a-B2O3–SiO2–Ga2O3 (69.9 mol% B2O3, 23 mol% SiO2, 7.1 mol% Ga2O3) | ML-r²SCAN+rVV10 (remark: a learned potential made the glass) | mass per unit volume: 2.11 g/cm³